# ML estimates for possibly hypothetical materials

HgGaF4 (mercury gallium fluoride) [No. 14] by ML-r2SCAN => predicted Eg 2.87 eV
CoAs2 [P21/c] by ML-r2SCAN+rVV10 => predicted Eg 0.18 eV
SbIrSe4 [P2/m] by ML-r2SCAN+rVV10 => predicted Eg 0.00 eV
CaIn2Co6Ni4Sn2B [No. 156] by ML-r2SCAN => predicted Eg 0.00 eV
Mg16Co8MoW7O48 [P3] by ML-r2SCAN+U => predicted Eg 1.82 eV
Zn2CdH18C6O18 [No. 2] by ML-r2SCAN+rVV10 => predicted Eg 4.48 eV
pentamolybdenum trisilicide [No. 140] by ML-r2SCAN => predicted Eg 0.00 eV
Hf-Nb-Pd compound HfNbPd6 [No. 123] by ML-PBEsol => predicted Eg 0.00 eV
Ga4BeIr2O8 (gallium beryllium iridium oxide) [No. 139] by ML-r2SCAN => predicted Eg 0.35 eV
Ta-Cu-Ir compound Ta2Cu5Ir [No. 139] by ML-r2SCAN => predicted Eg 0.00 eV
Ba2OF2 [P42/mcm] by ML-r2SCAN => predicted Eg 2.89 eV
Pd-Pt compound PdPt4 [No. 87] by ML-r2SCAN => predicted Eg 0.00 eV